A fitted model's guesses for real and hypothetical materials (not calculations)

Crystal	Space group	Functional	K [GPa]
NaYUS4	Imma	ML-r²SCAN+rVV10	46
BiScSe₃	I4̄2m	ML-r²SCAN+rVV10	39
Sr₃AlSb₃	Pnma	ML-r²SCAN+rVV10	37
DyScSb₂	R3̄m	ML-r²SCAN+rVV10	70
CaSnB₂S₆	R3̄	ML-r2SCAN	51
ZrHf₂Sc₆	C2/m	ML-r2SCAN	68
NaWCl₆	C2/c	ML-r²SCAN+U+rVV10	15
Sr₂Ca₄Mg	P3m1	ML-r2SCAN	15
MgTa₃Ir₄	P4/mmm	ML-r2SCAN	247
ZrCo2As12Os9	P63/m	ML-r2SCAN	189
Zn₃Au₂In₄	C2/m	ML-r2SCAN	65
SrIr₃W₇	R3̄c	ML-r2SCAN	247